Estimates, from a fitted model

Columns: ML-estimated elastic constant C44 [GPa]; ML-estimated Debye temperature [kelvins]; ML-estimated volume per atom [Å³]; ML-estimated indentation hardness [GPa]
Fm-3m Cl0.6Ni0.4: 13.2 240 19.10 1.72
Mg4Na3F11: 38.7 540 11.54 2.60
B2 Ga1 Te2: 19.7 250 21.5 3.97
Al1 Cu2 Fe1: 105 370 12.45 3.31
Mn0.98Mg0.01Ca0.009Sr0.001CO3: 43.6 530 10.35 2.35
Ni0.9Ti0.1: 117 450 11.25 3.46
Be3 Ho1: 80 530 13.10 6.7
V0.2Rh0.8: 160 450 13.64 3.03